Machine-learning estimates for real and hypothetical materials (not first-principles results).

Q: What does ML-r²SCAN with HSE06 band edges give for the Li_Ca defect in CaB4S7 (space group Pmn2_1, #31) (remark: further charges may be stable)?
A: The donor level (+/0) above E_v is 0.29 eV.

Task: estimate the ML-r²SCAN with HSE06 band edges result for the In_Cd defect in SrCa3CdO5 (space group Immm, #71) (remark: further charges may be stable).
Answer: donor level (+/0) above E_v 3.71 eV

Q: What does ML-hybrid DFT (HSE06) give for the Na_i defect in NaBiTe2 (space group R-3m, #166) (remark: further charges may be stable)?
A: The donor level (+/0) above E_v is 1.47 eV.

Task: estimate the ML-r²SCAN+rVV10 with HSE06 band edges result for the F_Te defect in In6SnTe10 (space group C2, #5) (remark: further charges may be stable).
Answer: donor level (+/0) above E_v 0.91 eV

Task: estimate the ML-r²SCAN+rVV10 with HSE06 band edges result for the Sb_In defect in indium antimonide (InSb) (space group P6_3mc, #186) (remark: further charges may be stable).
Answer: donor level (+/0) above E_v 0.34 eV

Task: estimate the ML-hybrid DFT (HSE06) result for the Ga_Zn defect in barium zincate (BaZnO2) (space group P3_121, #152) (remark: further charges may be stable).
Answer: donor level (+/0) above E_v 3.85 eV

Task: estimate the ML-DD-RSH-CAM result for substitutional vanadium on the zinc site in zinc metastannate (ZnSnO3) (space group R-3, #148) (remark: further charges may be stable).
Answer: donor level (+/0) above E_v 3.90 eV

Q: What does ML-r²SCAN with HSE06 band edges give for Nb on Te's site in Rb2TeSe4 (space group I4/mmm) (remark: further charges may be stable)?
A: The donor level (+/0) above E_v is 0.77 eV.

Task: estimate the ML-r²SCAN with HSE06 band edges result for Zn on Mg's site in MgHf2O5 (space group Cmcm) (remark: further charges may be stable).
Answer: donor level (+/0) above E_v 1.15 eV

Q: What does ML-hybrid DFT (HSE06) give for the W_Nb defect in double perovskite barium indium niobate (remark: further charges may be stable)?
A: The donor level (+/0) above E_v is 3.91 eV.

Task: estimate the ML-r²SCAN with HSE06 band edges result for the O_i defect in Ba2CaTeO6 (space group R-3, #148) (remark: further charges may be stable).
Answer: donor level (+/0) above E_v 0.94 eV

Task: estimate the ML-hybrid DFT (HSE06) result for P vacancy in SrAgP (space group P-62m) (remark: further charges may be stable).
Answer: donor level (+/0) above E_v 0.23 eV

Q: What does ML-DD-RSH-CAM give for S vacancy in Sn4S5 (space group P43) (remark: further charges may be stable)?
A: The donor level (+/0) above E_v is 0.57 eV.

Q: What does ML-r²SCAN with HSE06 band edges give for the Si_Ga defect in magnesium gallium selenide (MgGa2Se4) (space group Fd-3m, #227) (remark: further charges may be stable)?
A: The donor level (+/0) above E_v is 1.52 eV.

Task: estimate the ML-r²SCAN with HSE06 band edges result for the Lu_i defect in lutetium oxyselenide (Lu2O2Se) (space group P-3m1, #164) (remark: further charges may be stable).
Answer: donor level (+/0) above E_v 2.81 eV

Task: estimate the ML-r²SCAN with HSE06 band edges result for the Si_i defect in YSi3P5 (space group P2_12_12_1, #19) (remark: further charges may be stable).
Answer: donor level (+/0) above E_v 1.14 eV

Task: estimate the ML-hybrid DFT (HSE06) result for Nb on Zr's site in Zr3SnO8 (space group I4/mmm) (remark: further charges may be stable).
Answer: donor level (+/0) above E_v 3.70 eV

Q: What does ML-hybrid DFT (HSE06) give for the Th_Tl defect in Tl4ThMo4O16 (space group C2/c, #15) (remark: further charges may be stable)?
A: The donor level (+/0) above E_v is 3.34 eV.

Task: estimate the ML-r²SCAN with HSE06 band edges result for the Pd_O defect in AcRhO3 (space group Pnma, #62) (remark: further charges may be stable).
Answer: donor level (+/0) above E_v 0.71 eV

Q: What does ML-DD-RSH-CAM give for S on Cl's site in YGa3Bi3Mo3Cl3O18 (space group C2/m) (remark: further charges may be stable)?
A: The donor level (+/0) above E_v is 2.58 eV.

Q: What does ML-r²SCAN with HSE06 band edges give for the Hf_La defect in lanthanum oxyfluoride (LaOF) (space group P4/nmm, #129) (remark: further charges may be stable)?
A: The donor level (+/0) above E_v is 4.69 eV.

Q: What does ML-hybrid DFT (HSE06) give for the N_i defect in YCoHfN3 (space group Pnma, #62) (remark: further charges may be stable)?
A: The donor level (+/0) above E_v is 0.61 eV.

Q: What does ML-r²SCAN with HSE06 band edges give for the Si_Ga defect in ZnGaON (space group Pca2_1, #29) (remark: further charges may be stable)?
A: The donor level (+/0) above E_v is 2.65 eV.

Task: estimate the ML-r²SCAN with HSE06 band edges result for interstitial Au in LiAuSeO (space group R-3c) (remark: further charges may be stable).
Answer: donor level (+/0) above E_v 1.32 eV